Formula, Symmetry, Theory, Average electron effective mass [mₑ]
monoclinic PdMnIn2O6, "P21/c, monoclinic", "ML-r2SCAN+U, without spin-orbit coupling, over all directions", 1.7
CuMo2SbO8, C2/c, ML-r2SCAN meta-GGA, 2.4